Machine-learning estimates for materials that may not exist.

Sr3Te2S in Immm, (001) slab, from the bulk band edges; ML-r²SCAN+rVV10; VBM depth below vacuum: 4.6 eV